Estimated by a model fitted to DFT

With ML-estimated r2SCAN+rVV10, we obtain for a C15 YRh<sub>2</sub>(100)/orthorhombic CoAsS(100) stack (remark: this method failed a lab check: work of separation) a work of separation of 2.9 J/m².
With ML-estimated r2SCAN+rVV10, we obtain for Cmcm Fe3Al2Si4(010) on I4/mmm Th2N2Te(103) (remark: this method failed a lab check: work of separation) a work of separation of 1.71 J/m².
With ML-estimated r2SCAN+rVV10, we obtain for a λ-LaBO<sub>3</sub>(101)/monoclinic BiVO<sub>4</sub>(010) stack a work of separation of 1.01 J/m².
With ML-estimated r2SCAN+rVV10, we obtain for a WC-type ZrTe(10-11)/B2 TiRe(100) stack a work of separation of 3.63 J/m².
With ML-estimated r2SCAN+rVV10, we obtain for Cu<sub>3</sub>Au(111) on top of Ti-terminated Ti<sub>2</sub>SnC(0001) (remark: this method has passed no lab check, and failed one on pairs that react) a work of separation of 4.14 J/m².
With ML-estimated r2SCAN+rVV10, we obtain for Ta(110) on top of rutile-structured GeO<sub>2</sub>(101) (remark: this method failed a lab check: a work of adhesion's change between two substrates) a work of separation of 4.96 J/m².
With ML-estimated r2SCAN+rVV10, we obtain for a tetragonal RbN<sub>3</sub>(001)/cubic InAs(100) stack a work of separation of 0.81 J/m².
With ML-estimated r2SCAN+rVV10, we obtain for P-421c Pd4S(001) on Fd-3m ZrW2(110) a work of separation of 5.36 J/m².
With ML-estimated r2SCAN+rVV10, we obtain for a hexagonal Mg(0001)/CsCl-type ThTe(111) stack a work of separation of 1.47 J/m².
Calculations on a bcc Nb(111)/tetragonal CdSiAs<sub>2</sub>(110) stack with ML-estimated r2SCAN+rVV10 (remark: this method failed a lab check: work of separation) yield a work of separation of 3.15 J/m².
With ML-estimated r2SCAN+rVV10, we obtain for a cubic Ir(111)/cubic K<sub>2</sub>PdCl<sub>6</sub>(111) stack (remark: this method failed a lab check: work of separation) a work of separation of 1.15 J/m².
With ML-estimated r2SCAN+rVV10, we obtain for an orthorhombic SrCO<sub>3</sub>(001)/rhombohedral ZnTiO<sub>3</sub>(0001) stack a work of separation of 0.93 J/m².
Calculations on a fcc Rh(110)/rhombohedral KYS<sub>2</sub>(10-14) stack with ML-estimated r2SCAN+rVV10 (remark: this method failed a lab check: work of separation) yield a work of separation of 1.52 J/m².
Calculations on a monoclinic NbSe<sub>3</sub>(001)/L21 Co<sub>2</sub>FeAl(111) stack with ML-estimated r2SCAN+rVV10 yield a work of separation of 2.34 J/m².
Calculations on a face-centered cubic Ni(110)/rhombohedral Ni<sub>3</sub>Se<sub>2</sub>(11-20) stack with ML-estimated r2SCAN+rVV10 yield a work of separation of 3.56 J/m².
With ML-estimated r2SCAN+rVV10, we obtain for a CsCl-type NdZn(110)/ferroelectric orthorhombic HfO<sub>2</sub>(210) stack (remark: this method failed a lab check: work of separation) a work of separation of 1.65 J/m².
Calculations on a tetragonal CuAu(101)/fcc Au(111) stack with ML-estimated r2SCAN+rVV10 yield a work of separation of 2.48 J/m².
Calculations on a tetragonal BaO<sub>2</sub>(001)/orthorhombic Al<sub>4</sub>CO<sub>4</sub>(110) stack with ML-estimated r2SCAN+rVV10 yield a work of separation of 0.66 J/m².
With ML-estimated r2SCAN+rVV10, we obtain for an orthorhombic Y<sub>4</sub>C<sub>5</sub>(010)/tetragonal CdZnTe<sub>2</sub>(100) [zincblende (110)] stack (remark: this method failed a lab check: work of separation) a work of separation of 1.36 J/m².
Calculations on a monoclinic NbAs<sub>2</sub>(20-1)/rhombohedral RbHoSe<sub>2</sub>(11-20) stack with ML-estimated r2SCAN+rVV10 (remark: this method failed a lab check: work of separation) yield a work of separation of 0.77 J/m².
With ML-estimated r2SCAN+rVV10, we obtain for P-3m1 SiTe2(01-11) on Fm-3m Co2MnSi(110) a work of separation of 1.83 J/m².
With ML-estimated r2SCAN+rVV10, we obtain for a rhombohedral BaTiO<sub>3</sub>(11-20)/tetragonal AgLaOS(001) stack a work of separation of 0.74 J/m².
Calculations on a hexagonal Zr<sub>5</sub>Al<sub>3</sub>C(0001)/α-Al(111) stack with ML-estimated r2SCAN+rVV10 yield a work of separation of 2.76 J/m².
With ML-estimated r2SCAN+rVV10, we obtain for P-6m2 WC(10-11) on I4/mcm CoSn2(100) a work of separation of 2.55 J/m².